Learned estimates of DFT results (not first-principles results).

* CuInO<sub>8</sub>W<sub>2</sub> [C2/c], Mg substituting for In, in the growth limit that most favours this defect: ML-r2SCAN with HSE06 band edges (remark: further charges may be stable) formation energy with Fermi level at valence band top (charge 0) 0.5 eV
* Ti2FePtSb2 [I-42d], C on Sb's site, in the growth that favours it most: ML-r2SCAN with HSE06 band edges (remark: further charges may be stable) formation energy with Fermi level at valence band top (charge 0) 5.4 eV
* Au3NbSe2Te2 [Cmm2], Se on Te's site, in the growth that favours it most: ML-r2SCAN with HSE06 band edges (remark: further charges may be stable) formation energy with Fermi level at valence band top (charge 0) 0.1 eV
* BaMg<sub>2</sub>Sb<sub>2</sub> [P-3m1], O substituting for Sb, in the growth limit that most favours this defect: ML-r2SCAN+rVV10 with HSE06 band edges (remark: further charges may be stable) formation energy with Fermi level at valence band top (charge 0) 2.9 eV
* AgAl<sub>3</sub>As<sub>2</sub>Te<sub>2</sub> [P-4m2], interstitial H atom, in the growth limit that most favours this defect: ML-r2SCAN+rVV10 with HSE06 band edges (remark: further charges may be stable) formation energy with Fermi level at valence band top (charge 0) 1.9 eV
* Ca<sub>2</sub>N<sub>3</sub>V [C2/c], C substituting for N, in the growth limit that most favours this defect: ML-r2SCAN with HSE06 band edges (remark: further charges may be stable) formation energy with Fermi level at valence band top (charge 0) 1.7 eV
* Nb<sub>2</sub>Se<sub>9</sub> [P-1], Br substituting for Se, in the growth limit that most favours this defect: ML-r2SCAN+rVV10 with HSE06 band edges (remark: further charges may be stable) formation energy with Fermi level at valence band top (charge 0) 0.8 eV
* CeO<sub>2</sub> (ceria) [Fm-3m], Sc substituting for Ce, in the growth limit that most favours this defect: ML-r2SCAN with HSE06 band edges (remark: further charges may be stable) formation energy with Fermi level at valence band top (charge 0) 2.4 eV
* ZnCa2Se3 [P-3m1], Zn on Ca's site, in the growth that favours it most: ML-r2SCAN+rVV10 with HSE06 band edges (remark: further charges may be stable) formation energy with Fermi level at valence band top (charge 0) 0.6 eV
* In<sub>2</sub>TeO<sub>6</sub> (indium tellurate) [P321], interstitial H atom, in the growth limit that most favours this defect: ML-r2SCAN with HSE06 band edges (remark: further charges may be stable) formation energy with Fermi level at valence band top (charge 0) 0.9 eV
* GaMn<sub>2</sub>S<sub>4</sub>Zn [I-42m], vacancy on the Zn sublattice, in the growth limit that most favours this defect: ML-r2SCAN with HSE06 band edges (remark: further charges may be stable) formation energy with Fermi level at valence band top (charge 0) 1.7 eV
* BeMgS<sub>2</sub> [I-42d], Ga substituting for Be, in the growth limit that most favours this defect: ML-r2SCAN with HSE06 band edges (remark: further charges may be stable) formation energy with Fermi level at valence band top (charge 0) 1.5 eV
* AsCdGeP [I2<sub>1</sub>2<sub>1</sub>2<sub>1</sub>], Li substituting for Cd, in the growth limit that most favours this defect: ML-r2SCAN with HSE06 band edges (remark: further charges may be stable) formation energy with Fermi level at valence band top (charge 0) 0.9 eV
* InTe [P63/mmc], N on Te's site, in the growth that favours it most: ML-r2SCAN with HSE06 band edges (remark: further charges may be stable) formation energy with Fermi level at valence band top (charge 0) 2.8 eV
* 3C-aluminum nitride, Cr substituting for Al, in the growth limit that most favours this defect: ML-r2SCAN with HSE06 band edges (remark: further charges may be stable) formation energy with Fermi level at valence band top (charge 0) 1.8 eV
* AsB<sub>7</sub>P<sub>6</sub> [C2], Si substituting for P, in the growth limit that most favours this defect: ML-r2SCAN+rVV10 with HSE06 band edges (remark: further charges may be stable) formation energy with Fermi level at valence band top (charge 0) 1.5 eV